crystal & symmetry & case & method & remark & result \\
\hline
MnC₂S₄·2H₂O & C2/c, no. 15 & (110) slab, from the bulk band edges & ML-r2SCAN+U+rVV10 & - & ionization energy 5.70 eV \\
amorphous Ge2Ga72Te26 & - & - & ML-DFT-r2SCAN & a learned potential made the glass & static dielectric constant 20.6 \\
NiInCr₄S₈ & F4̄3m, no. 216 & - & ML-DFT-r2SCAN & - & shear modulus 40.7 GPa \\
ordered BeSn₀.₅Si₀.₅As₂ & I4̄, no. 82 & indium substitutional on tin, in the growth limit that most favours this defect & ML-r2SCAN with HSE06 band edges & further charges may be stable & formation energy with Fermi level in mid gap -0.01 eV \\
In₀.₄₃₇₅Ga₀.₅₆₂₅As₀.₃₁₂₅P₀.₆₈₇₅/In₀.₆₂₅Al₀.₂₅Ga₀.₁₂₅As₀.₂₅P₀.₇₅ heterojunction, (001) orientation, at the in-plane lattice constant of Si₀.₆₅₆₂₅Ge₀.₂₁₈₇₅Sn₀.₁₂₅ & - & - & ML-HSE06 + spin-orbit coupling & this method failed a lab check & hole barrier from the first layer into the second 0.12 eV \\
NiPd₃Te₈ & C2/m, no. 12 & - & ML-r2SCAN+rVV10 & - & predicted band gap 0.00 eV \\
KLiPaS₃ & Cmcm, no. 63 & phosphorus substitutional on protactinium, in the growth limit that most favours this defect & ML-r2SCAN+rVV10 with HSE06 band edges & further charges may be stable & formation energy with Fermi level in mid gap 1.78 eV \\
InGaP₂(100) [zincblende (110)] with an AlF₃(101̄4) overlayer, coincidence cell 2 & - & - & ML-r2SCAN+rVV10 with HSE06 band edges & - & valence offset (film less substrate) -6.72 eV \\
Ra4Hf3TiO12 & Amm2 & - & ML-DFT-r2SCAN & - & static permittivity 37.5 \\
Ba₂MgAs₂ & Cmc2₁, no. 36 & - & ML-r2SCAN+rVV10 & without LO-TO splitting & top optical phonon 249 cm-1 \\
clinobarylite (BaBe₂Si₂O₇) & - & cesium substitutional on barium & ML-DD-RSH-CAM & further charges may be stable & transition level above valence band (0/-1) 2.49 eV \\
amorphous As95Y5 oxynitride with 12% N & - & - & ML-DFT-r2SCAN & a learned potential made the glass & predicted gap with tail states 2.78 eV \\
amorphous SiO2/HfO2 with an oxide layer of 50% Dy and 50% Ra & - & - & ML-DFT-r2SCAN & a learned potential made the glass; this method failed a lab check; the HfO2 is largely crystalline & threshold shift -0.767 V \\
LaGa₃O₆ & C2/c, no. 15 & (201̄) slab & ML-r2SCAN+rVV10 & - & surface energy 1.09 J/m2 \\
BiGaTeO6 & P312 & interstitial H, in the growth that favours it most & ML-r2SCAN with HSE06 band edges & further charges may be stable & formation energy with Fermi level in mid gap 0.73 eV \\
Mo₂N(100)/SiSe₂(010) & - & - & ML-r2SCAN+rVV10 & this method failed a lab check & work of separation 1.22 J/m² \\
WSi₂(110) contact to ML MoS₂ & - & - & ML-r2SCAN+rVV10 with HSE06 band edges & this method failed a lab check & electron barrier 0.50 eV \\
β-Al1.25In0.25Ga0.5O3/β-AlIn0.25Ga0.75O3 on β-Ga2O3(010) & - & - & an ML model of a dielectric-dependent hybrid + spin-orbit coupling & this method failed a lab check & electron barrier from the first layer into the second -0.13 eV \\
LaYO₃(110)/cubic CdS(110) & - & - & ML-r2SCAN+rVV10 & this method failed a lab check & work of separation 1.09 J/m² \\
NiCu47Sb16 & Cm & - & ML-DFT-r2SCAN & - & shear modulus 34.1 GPa \\
amorphous 20.5In₂O₃–38.6ZnO–21.7SiO₂–19.3MgO (mol%) & - & - & ML-r2SCAN+rVV10 & a learned potential made the glass & formation energy -2.14 eV/atom \\
Rb₂Mn₂H₃F₃ & P1̄, no. 2 & - & ML-r2SCAN+rVV10 & - & mean electron mass 1.33 m_e \\
YB₁₂/AlAs(001) stack & - & - & ML-r2SCAN with HSE06 band edges & this method failed a lab check & electron barrier 0.68 eV \\
Sr8Ca4MgZn6 & P63/mcm & - & ML-DFT-r2SCAN & - & shear modulus 10.5 GPa \\
SrSiO3 & P-1 & (011) surface, from the bulk band edges & ML-DFT-r2SCAN & - & ionization energy 6.34 eV \\
Zn₂CdGe₂Se₇ & Pm, no. 6 & - & ML-DFT-HSE06 & - & predicted band gap 1.55 eV \\
Fe3AuGaSb5 & P3m1 & - & ML-r2SCAN+rVV10 & - & predicted band gap 0.00 eV \\
β-Al1.25Ga0.75O3/β-Ga2O3 on β-Al0.25In0.25Ga1.5O3(010) & - & - & an ML model of a dielectric-dependent hybrid + spin-orbit coupling & this method failed a lab check & hole barrier from the first layer into the second -0.07 eV \\
RuO2 on AlGaN2(0001) & - & - & ML-r2SCAN with HSE06 band edges & this method failed a lab check & electron barrier 1.94 eV \\
Be₂Ge₃O₈ & Pmn2₁, no. 31 & (110) slab & ML-DFT-r2SCAN & - & surface energy 1.18 J/m2 \\
CoIn2TiO6 & R3 & - & ML-r2SCAN+U & - & mean electron mass 0.42 m_e \\
SrO & Fm-3m & N on O's site & ML-r2SCAN with HSE06 band edges & further charges may be stable & transition level above valence band (+1/0) 1.13 eV \\